# Estimates from a network trained on simulations for known or invented materials (not first-principles results)

Within ML-r²SCAN, La4Sb3O12F3 (space group P21) is found to have a polaron effective mass mp* (holes) of 15 m₀.
Within ML-r²SCAN, Mg3HgSe4 (space group P-43m) is found to have a polaron effective mass mp* (holes) of 1.9 m₀.
Mg3BeSe4 (space group P-43m) was studied in ML-r²SCAN, where its polaron effective mass mp* (holes) equals 1.8 m₀.
Within ML-r2SCAN+rVV10 and r2SCAN, ZnInAlSSe3 (space group P1) is found to have a polaron effective mass mp* (holes) of 0.9 m₀.